Estimates only: a machine-learned model predicted what each named method would give, and no value below is a calculation or measurement. Some random noise has been added.

ML-HSE06 neutral-pair binding energy (positive when the pair is more stable than its separate neutral parts) for F at a site normally held by O adjacent to Pd occupying one Mg site in rock-salt MgO: 2.4 eV.
The neutral complex binding energy obtained with ML-HSE06 for a single Sc atom replacing Mo in the first coordination shell of O on the S sublattice in MoS2 (P63/mmc) is 0.33 eV.
In this work, the complex binding energy (sum of the two neutral formation energies minus that of the neutral pair) for the nearest-neighbour pair of a single Hf interstitial and one Br atom in place of a host O atom in rutile TiO2 at the ML-HSE06 level is -0.93 eV.
What does ML-HSE06 give for the neutral-state binding energy of As substituting for O as a nearest neighbour of C at a site normally held by O in Si2N2O (Cmc21)? 1.8 eV.
Using ML-HSE06, we find that the binding energy (drop in energy from two distant neutral defects to one neutral pair) for As substituting for O paired with Ge on the Ti sublattice at nearest-neighbour distance in TiO2 (I41/amd) is about 0.5 eV.
The ML-HSE06 binding energy for a complex of substitutional Be on the Zn site and substitutional Cr on the Zn site at nearest-neighbour separation in InGaZnO4 (P2/m) (remark: all defects neutral) is about 0.9 eV.
For reference, the ML-HSE06 neutral binding energy (referenced to the two isolated neutral defects, positive if pairing is favoured) for W occupying one Y site immediately neighbouring an extra Hf atom between lattice sites in Y2O3 is 2.2 eV.
The value we adopt for the ML-HSE06 defect-pair binding energy of Nb at an interstitial site as a nearest neighbour of Ag occupying one Ga site in Ga2O3 (remark: all defects neutral) is about 6.0 eV.
Density functional theory with ML-HSE06 puts the binding energy (cost of moving the two defects far apart, all species neutral) for β-Si3N4 with substitutional Sb on the Si site sitting right next to a vacant N site at about 3.5 eV.
For reference, the ML-HSE06 defect binding energy (pair and separate parts all uncharged, positive means bound) for the 1NN complex of a single Al interstitial with one C atom in place of a host N atom in GaN is about 3.8 eV.
The table lists the ML-HSE06 pair stabilization energy (energy saved by combining two neutral defects into a neutral complex) for the first-neighbour pair formed by the W_i defect and interstitial Ag in rutile GeO2 as 0.7 eV.
For a system consisting of substitutional Zn on the Si site with one Cu atom in an interstitial position as its nearest neighbour in 3C-SiC, the ML-HSE06 binding energy (energy released when two neutral defects form a neutral pair) is 3.07 eV.
Estimated defect-defect binding energy for Cd at a site normally held by Zn paired with Ag at an interstitial site at nearest-neighbour distance in ZnS (remark: all defects neutral) (ML-HSE06): 0.7 eV.
Note on a pair of adjacent defects in GaN comprising a single Zr atom replacing Ga and an extra Fe atom between lattice sites: neutral complex binding energy with ML-HSE06 is 1.0 eV.
At the ML-HSE06 level, the defect-defect binding energy for the F_O substitutional defect and P at a site normally held by O on neighbouring sites in InGaZnO4 (remark: all defects neutral) is about 1.84 eV.
